Predictions of a model fitted to DFT for real and hypothetical materials (not simulated directly).

With ML-DFT (r2SCAN), we obtain for Sc2Ir3PdGa4 intermetallic in P-4m2 an estimated E_gap of 0.00 eV. With ML-DFT (r2SCAN), we obtain for Sb3ZrO7 in R-3 an estimated E_gap of 0.00 eV.